compound	space group	method	product of resistivity and electron mean free path along the most favourable axis [×10⁻¹⁶ Ω m²]
BaSr₂LaSe₄	R3̄m	ML-r2SCAN meta-GGA	32.7